# Machine-learning estimates for known or invented materials (not first-principles results)

We ran ML-r2SCAN on the (141) surface of TbSc3TeS5 in Ibam (from the bulk band edges) (remark: 4f levels left out) and found that its valence band maximum below the vacuum level is 5.61 eV.
We ran an ML model of a dielectric-dependent hybrid+SOC on the BiAl₀.₂₅Sc₀.₇₅O₃–Ba₀.₅Ca₀.₅SnO₃ heterointerface on PrScO₃(001) (remark: this method failed a lab check) and found that its electron barrier from BiAl₀.₂₅Sc₀.₇₅O₃ into Ba₀.₅Ca₀.₅SnO₃ is -0.82 eV.
When Ru(0001) on MgGa2O4(001) (spinel structure) is calculated with ML-r2SCAN+rVV10 with HSE06 band edges, the n-type barrier height is 1.62 eV.
When C14H12O8S4 in P-1 is calculated with ML-HSE06, the estimated band gap is 2.57 eV.
We ran ML-r2SCAN on a Ru₃W electrode on a-ZrO₂, interfacial oxygen 7 nm⁻² (remark: a learned potential made the glass; this method failed a lab check) and found that its effective work function is 5.05 eV.
We ran ML-r2SCAN with HSE06 band edges on Ni on Zr's site in ZrSnO4 in P2/c (in the growth that favours it most) (remark: further charges may be stable) and found that its formation energy ΔEf with the Fermi level at the center of the bandgap is 1.63 eV.
We ran ML-r2SCAN with hybrid band edges on an InAlAs₂ channel with an a-Al₀.₆Nb₀.₄O₁.₉ dielectric (remark: a learned potential made the glass; this method failed a lab check) and found that its electron barrier from InAlAs₂ into Al₀.₆Nb₀.₄O₁.₉ is 0.93 eV.
We ran ML-HSE06 on K₂CuMnS₄ in Fddd, no. 70 and found that its estimated band gap is 0.15 eV.